formula & space group & case & method & remark & result \\
\hline
orthorhombic Tl$_2$CaCl$_4$ & Pbam, No. 55 & - & ML-r2SCAN+rVV10 & - & hole mass 1.24 m_e \\
film of Be(0001) on SrMoO$_4$(112) & - & - & ML-r2SCAN+rVV10 & this method failed a lab check & work of separation 0.73 J/m² \\
BaSe & Fm-3m & P on Se's site & ML-DFT-HSE06 & further charges may be stable & transition level above valence band (+1/0) 0.54 eV \\
tetragonal ordered Hg$_{0.2}$Cd$_{0.8}$S & I$\bar{4}$m2, No. 119 & neutral Cd-site vacancy, Cd-rich growth conditions & ML-DFT-r2SCAN & - & formation energy 3.79 eV \\